# Output of a DFT surrogate for known or invented materials

ML-hybrid DFT (HSE06) run on La2FeRhTe6 in Pmn21 finished: estimated band gap E_g = 0.0 eV
ML-DFT (r2SCAN) run on Co/Si (100) interface finished: specific interfacial energy = 0.7 J m⁻²
ML-DFT (r2SCAN) run on anti-Ruddlesden-Popper Ca4P2O finished: optical dielectric constant calculated with r2SCAN = 6.5
ML-r2SCAN+rVV10 run on LaSe3 homobilayer (remark: this method failed a lab check) finished: interlayer separation energy = 0.34 J m⁻²
ML-DFT (r2SCAN) run on TaNb6Ru5 in #65 finished: ħω_p = 4.0 eV
ML-DFT (r2SCAN) run on SmAlGe in #187 finished: room-temperature resistivity = 29 μΩ·cm
ML-DFT (r2SCAN) run on Sr gate on a-Al2O3, with 4.5 interfacial O atoms per nm² (remark: a learned potential made the glass) finished: work of adhesion W_ad for rigid separation = 2.5 J m⁻²
ML-r2SCAN+U run on Sr3NbO8 in #10 finished: estimated band gap E_g = 1.8 eV
ML-r2SCAN+rVV10 run on GaSiAs in #36 finished: modulus of rigidity = 52 GPa
ML-DFT (r2SCAN) run on Hf2TiIrPd10 in #119 finished: modulus of rigidity = 85 GPa
ML-r2SCAN+rVV10 with HSE06 band edges run on Pnma P2O5(100) on P-3m1 HfS2(0001) finished: valence band offset ΔE_v (positive if lower in HfS2) = -4.6 eV
an ML model of a dielectric-dependent hybrid + spin-orbit coupling run on BiScO3/BaxCa1−xZrO3 (x = 0.5) heterojunction, (001) orientation, at the in-plane lattice constant of LaScO3 (remark: this method failed a lab check) finished: valence band offset ΔE_v (positive if lower in Ba0.5Ca0.5ZrO3) = 1.3 eV
ML-r2SCAN+rVV10 with HSE06 band edges run on single-layer ZrNCl in contact with ZrSiTe (remark: this method failed a lab check) finished: electron barrier height = 0.3 eV
ML-DFT (r2SCAN) run on CaHfZrSc6 in #156 finished: estimated band gap E_g = 0.0 eV
ML-r2SCAN+rVV10 run on CrZr6I12 in R-3, neutral I vacancy, I-rich finished: formation energy E_f = 3.1 eV
ML-r2SCAN+rVV10 run on amorphous Nb-La-Si-O (cation ratio Nb:La:Si = 72:22:6) (remark: a learned potential made the glass) finished: Young's modulus E = 70 GPa
ML-r2SCANh run on Rb2Li5B7O14 in #40 (remark: without LO-TO splitting) finished: maximum zone-center phonon frequency (no LO-TO splitting) = 1488 1/cm
ML-DFT (r2SCAN) run on CsWOBr4 in #5 finished: valence-band hole effective mass = 5 m_0
ML-DFT (r2SCAN) run on HgBe3O4 in #215 finished: formation energy = -2.1 eV/atom
ML-r2SCAN+U run on MgMn(SeO4)2 in #119 finished: estimated band gap E_g = 3.0 eV
ML-r2SCAN+rVV10 run on SrSnSe2 in #8 finished: valence-band hole effective mass = 0.18 m_0
ML-DFT (r2SCAN) run on ordered Zr0.75Ti0.25O2 in #2 finished: mean κ_lat at 300 K with no phonon–isotope scattering (r2SCAN phonon BTE) = 5 W/mK
ML-DFT (r2SCAN) run on SrIn2RuSi in P4/mmm finished: ħω_p = 3.3 eV
ML-r2SCAN+rVV10 run on Ga2SnTe in I-42d, (110) surface, from the bulk band edges finished: ionization energy = 4.6 eV
ML-hybrid DFT (HSE06) run on amorphous aluminum-antimony-tellurium-selenium (13 at.% Al, 17 at.% Sb, 55 at.% Te and 15 at.% Se) (remark: a learned potential made the glass) finished: estimated E_g (without band tails) = 1.4 eV
ML-r2SCAN+rVV10 run on C14H20N4S in #4 finished: formation energy = -0.1 eV/atom
an ML model of a dielectric-dependent hybrid + spin-orbit coupling run on SrZrxHf1−xO3 (x = 0.5)/YScO3 heterojunction, (001) orientation, at the in-plane lattice constant of BiAl0.25Sc0.75O3 (remark: this method failed a lab check) finished: conduction band offset ΔE_c (positive if lower in SrZr0.5Hf0.5O3) = 1.1 eV
ML-r2SCAN+U and HSE06 run on Ba2BiCoO5 in Pnma finished: optical permittivity ε_opt = 4.4
ML-r2SCAN+rVV10 run on ordered TlIn0.5Ga0.5Te2 in #4 finished: formation energy = -0.4 eV/atom
ML-r2SCAN+rVV10 run on RbTl2SbSe3 in #11 finished: average electron effective mass = 0.4 m_0
ML-r2SCAN+U run on SrCaCo(PO4)2 in #2, neutral O vacancy (V_O), O-rich finished: formation energy E_f = 4.9 eV
ML-DFT (r2SCAN) run on ErH2/c-BN (001) interface finished: specific interfacial energy = 2.9 J m⁻²